Estimated by a model fitted to DFT

ML-estimated r2SCAN+rVV10 predicts that the YAg(110)/TiN(100) interface has a work of separation of 1.8 J m-2.
ML-estimated r2SCAN+rVV10 gives the VTc(110)/Zr5Te6(10-11) interface a work of separation of 2.14 J m-2.
ML-estimated r2SCAN+rVV10 predicts that the Nb3Ge(111)/Ni2B(110) interface has a work of separation of 5.28 J m-2.
ML-estimated r2SCAN+rVV10 gives P63/mmc Ti2AlN(0001) on Pca21 HfO2(110) (remark: this method failed a lab check: work of separation) a work of separation of 2.8 J m-2.
ML-estimated r2SCAN+rVV10 gives the Al(111)/ThRh3(100) interface a work of separation of 5.47 J m-2.
ML-estimated r2SCAN+rVV10 gives the LuS(100)/TiO2(100) (P4_2/mnm) interface (remark: this method failed a lab check: work of separation) a work of separation of 1.61 J m-2.
ML-estimated r2SCAN+rVV10 predicts that P63cm YInO3(10-10) on Fm-3m SnF3(100) has a work of separation of 1.74 J m-2.
ML-estimated r2SCAN+rVV10 predicts that the MoN(10-10)/LiTl(110) interface has a work of separation of 1.68 J m-2.
ML-estimated r2SCAN+rVV10 predicts that the Li(110)/SrHfO3(001) interface (remark: this method failed a lab check: work of separation) has a work of separation of 1.13 J m-2.
ML-estimated r2SCAN+rVV10 predicts that Pm-3m ZrRh3(100) on Pnnm InS(100) (remark: this method failed a lab check: work of separation) has a work of separation of 2.38 J m-2.
ML-estimated r2SCAN+rVV10 gives the CrB(111)/SrNb4O6(001) interface a work of separation of 1.59 J m-2.
ML-estimated r2SCAN+rVV10 gives the Ag2BaSnSe4(001)/Sb2Te3(0001) interface a work of separation of 0.26 J m-2.
ML-estimated r2SCAN+rVV10 gives P63/mcm Y5Ge3(0001) on P63/mmc V2GaC(0001) a work of separation of 3.32 J m-2.
ML-estimated r2SCAN+rVV10 gives I-42d ZnSnSb2(101) on I-42d CuAlS2(101) a work of separation of 0.59 J m-2.
ML-estimated r2SCAN+rVV10 gives the Bi12GeO20(100)/Bi12SiO20(100) interface a work of separation of 1.13 J m-2.
ML-estimated r2SCAN+rVV10 predicts that the RuP2(010)/Ba2MgWO6(111) interface has a work of separation of 0.66 J m-2.